ZnAg2SiSe2S2 (C2, monoclinic) by ML-r2SCAN+rVV10 → bulk modulus 63 GPa
Li2In2SiS6 (Cc) by ML-r2SCAN → hole mass 1.8 m_e
BiAl0.75Sc0.25O3/calcium metagermanate heterojunction on a (001) NdGaO3 substrate by an ML model of a dielectric-dependent hybrid with spin–orbit coupling (remark: this method failed a lab check) → hole barrier from the first layer into the second 1.2 eV
ScB3O6 (P63/m, hexagonal), calculated at 300 K by ML-r2SCAN → isotopically pure lattice thermal conductivity 5 W/(m K)